Neural-network predictions for materials that may not exist (not calculations)

* RbIn4Ag3Te2O6 (C2): ML-GW (G0W0@r²SCAN) predicted band gap 1.29 eV
* monoclinic SbSc3O3F5 (P2_1/m, #11): ML-DD-r²SCANH with spin-orbit coupling predicted band gap 2.30 eV
* Mn2ZrSe6 (P-3m1): ML-HSE06 predicted band gap 0.00 eV
* monoclinic U4Ca3O12 (C2/m, #12): ML-HSE06 predicted band gap 2.26 eV
* cubic Na2Rb4CsH7 (F-43m, #216): ML-HSE06 predicted band gap 3.89 eV
* Lu2Zr2O7 (C2/m): ML-HSE06 predicted band gap 5.82 eV
* orthorhombic RhCaP14 (Pnma, #62): ML-HSE06 predicted band gap 0.08 eV
* tetragonal BiCdLaO (P4/nmm, #129): ML-HSE06 predicted band gap 0.85 eV
* monoclinic C10H13N5OS (C2, #5): an ML model of an optimally tuned hybrid with spin-orbit coupling predicted band gap 5.32 eV
* triclinic GeMg8Hg3Se12 (P1, #1): ML-HSEsol predicted band gap 1.39 eV
* orthorhombic Sc2CuKSe4 (Cmcm, #63): ML-HSE06 predicted band gap 1.37 eV
* trigonal UCs2Br2N2O14 (P3m1, #156): ML-HSE06 predicted band gap 4.06 eV
* tetragonal Cu2AgSrF8 (I-4, #82): ML-HSE06 predicted band gap 1.59 eV
* cubic LiCu6Br8 (Fm-3m, #225): ML-HSE06 predicted band gap 0.00 eV
* K2AgAuTe2 (P-6m2): ML-HSE06 predicted band gap 0.31 eV
* ZnIn2Al2O7 (P63mc): ML-HSE06 predicted band gap 3.54 eV
* tetragonal Pd4TcCo (I4_1/a, #88): ML-HSE06 predicted band gap 0.00 eV
* tetragonal PtCs3H5 (P4/mbm, #127): ML-HSE06 predicted band gap 3.41 eV
* orthorhombic CdCs4Ge2O7 (F222, #22): ML-GW (G0W0@r²SCAN) predicted band gap 5.48 eV
* Li3Hf2Mn3Mo3O12F11 (P-1): ML-HSE06 predicted band gap 3.02 eV
* TlTaW2Te6 (P-62m): ML-HSE06 predicted band gap 0.97 eV
* orthorhombic OsHo3S7 (C222_1, #20): ML-HSE06 (remark: 4f levels left out) predicted band gap 1.01 eV
* monoclinic IrCu3Y6Sr2O16 (C2/m, #12): ML-HSE06 predicted band gap 1.66 eV
* orthorhombic SnCeLiSr4S7 (Aem2, #39): ML-HSE06 predicted band gap 1.99 eV
* Y5Mg4Bi3Se8S8 (Cmce): ML-HSE06 predicted band gap 2.04 eV
* orthorhombic NaSF5 (Pnma, #62): ML-HSE06 predicted band gap 6.87 eV
* monoclinic PdPaLiF6 (C2, #5): ML-HSE06 predicted band gap 2.03 eV
* Zn12Ti23GeO60 (Cm): ML-HSE06 predicted band gap 4.40 eV
* tetragonal Li4PH (I4_1/a, #88): ML-GW (G0W0@r²SCAN) predicted band gap 2.99 eV
* triclinic Gd4SrRaF16 (P1, #1): ML-HSE06 predicted band gap 9.15 eV
* monoclinic Ta2Nd2O7Cl2 (C2/m, #12): ML-HSE06 (remark: 4f levels left out) predicted band gap 4.62 eV
* tetragonal Ba2CsGeO4Br (I4/mcm, #140): ML-HSE06 predicted band gap 5.33 eV